Estimated by a model fitted to DFT

| Compound | Theory | Remark | Interfacial work of separation [J/m2] |
|---|---|---|---|
| strontium yttrium oxide (001) grown on CaIn2P2 (0001) | ML-predicted r²SCAN+rVV10 | - | 1.17 |
| C2/m Nb6C5(11-1) on Pm-3m TiRu(100) | ML-predicted r²SCAN+rVV10 | - | 4.48 |
| P4/nmm PaAs2(001) on Fm-3m TaN(100) | ML-predicted r²SCAN+rVV10 | - | 1.45 |
| Fm-3m TiC(100) on F-43m ZnTe(100) | ML-predicted r²SCAN+rVV10 | this method failed a lab check: work of separation | 0.94 |
| YCuS2 (100) grown on RbLaO2 (10-14) | ML-predicted r²SCAN+rVV10 | - | 0.5 |
| titanium aluminide (101) grown on aluminum arsenide (110) | ML-predicted r²SCAN+rVV10 | this method failed a lab check: work of separation | 1.86 |
| palladium (110) grown on lanthanum bismuthide (100) | ML-predicted r²SCAN+rVV10 | - | 2.59 |
| Zr5Al3C (10-10) grown on InGaO3 (0001) | ML-predicted r²SCAN+rVV10 | this method failed a lab check: work of separation | 3.06 |